Machine-learning estimates, not calculations

Compound & Symmetry & Case & Theory & Result \\
\hline
monoclinic HfO2 & - & F_O-C_i pair & ML-predicted HSE06 & pair binding energy (F_O(+1) + C_i(-3) → F_O–C_i(-2)) 1.55 eV \\
wurtzite GaN & P63mc & complex of As on the N site and interstitial F & ML-estimated HSE06 & binding energy at E_F = mid-gap 0.16 eV \\
α-quartz SiO2 & - & Sc replacing a Si atom beside a Na atom occupying a Si site & ML-estimated HSE06 & fixed-charge binding energy (q = -1) 1.62 eV \\
4H-SiC & - & Fe substituting for Si paired with vanadium substituting for Si & ML-HSE06 & E$_{bind}$ for Fermi energy at the conduction band edge (> 0 is attractive) -0.27 eV \\